Estimates for ideal, clean interfaces

Task: estimate the ML-predicted r²SCAN+rVV10 result for the Ta2B(001) [I4/mcm]/Co2MnGa(110) [Fm-3m] interface.
Answer: interface separation energy 4.78 J m⁻²

Task: estimate the ML-predicted r²SCAN+rVV10 result for the Mo2B(001) [I4/mcm]/YPt3(110) [Pm-3m] interface.
Answer: interface separation energy 4.99 J m⁻²

Task: estimate the ML-predicted r²SCAN+rVV10 result for Immm V3B4(110) on Pm-3m TiRe(111).
Answer: interface separation energy 5 J m⁻²

Q: What does ML-predicted r²SCAN+rVV10 give for Fm-3m Th(100) on Fm-3m NbN(100)?
A: The interface separation energy is 2.63 J m⁻².